These calculated values have been blurred a little, so none is exact

Compound & Space group & System & Functional & Remark & Result \\
\hline
wurtzite AlN & - & Zn on Al's site & approximate HSE06 & - & distance of the +1/0 level below the conduction band 5.5 eV \\
rutile GeO2 & - & N_O substitution & approximate HSE06 & the host may rearrange around N_O(+4) & energy of the +4/0 transition below the conduction band bottom 3.14 eV \\
anatase (TiO2) & - & nearest-neighbour pair of a single Ti vacancy and an empty O lattice site & approximate HSE06 & the host may rearrange around v_O–v_Ti(+1) & +1/-2 level below the conduction band minimum 1.98 eV \\
HfO2 & Pca21 & nearest-neighbor pair of Ti at a Hf site and a Sr atom occupying a Hf site & approximate HSE06 & the host may rearrange around Sr_Hf–Ti_Hf(0) & transition level below conduction band (0/-2) 4.58 eV \\
litharge-type SnO & - & K_Sn substitution next to a missing oxygen atom & approximate HSE06 & at or just beyond a band edge in HSE06 & transition level below conduction band (+1/-1) -0.54 eV \\
wurtzite ZnO & - & Al occupying one Zn site in the first coordination shell of the V_Zn defect & approximate HSE06 & - & depth of the 0/-1 level below the CBM 1.35 eV \\
α-quartz SiO2 & - & carbon in place of one oxygen atom paired with a magnesium atom occupying a silicon site & approximate HSE06 & C_O–Mg_Si(-3) may not be converged & transition level below conduction band (-2/-3) 1.01 eV \\
zinc-blende GaAs & - & In on the Ga site next to a missing Ga atom & approximate HSE06 & In_Ga–v_Ga can rearrange into a lower defect & ε(0/-1) measured down from the conduction band edge 1.12 eV \\